Approximate values from a learned model for known or invented materials (not calculations):

Compound, Method, Remark, Modulus of elasticity [GPa]
"non-crystalline C:H (21 at.% H, 2.547 g/cc)", ML-r2SCAN+rVV10, a learned potential made the glass, 413
non-crystalline In-Hf-Zn-Sn-O (cation ratio In:Hf:Zn:Sn = 31:26:26:17), ML-r2SCAN+rVV10, a learned potential made the glass, 117